formula	space group	system	theory	remark	result
a-Al0.8Ba0.2O0.85N0.37 gate dielectric on monolayer MoTe2	-	-	ML-r²SCAN with hybrid band edges	a learned potential made the glass; this method failed a lab check	conduction-band offset ΔE_c (insulator minus the semiconductor) 1.95 eV
Zn2SeS	P-4m2	Dy on Zn's site, in the growth that favours it most	ML-r²SCAN with HSE06 band edges	further charges may be stable	defect formation energy with E_F halfway between the VBM and CBM 1.08 eV
monoclinic NaFeW2O8 (sodium iron double tungstate)	P2/c, monoclinic	-	ML-PBEsol+U	without LO-TO splitting	maximum zone-center phonon frequency (no LO-TO splitting) 937 cm⁻¹
a-Al2O3–FeW interface	-	-	ML-DFT-r2SCAN	a learned potential made the glass	unrelaxed W_ad 2.45 J/m2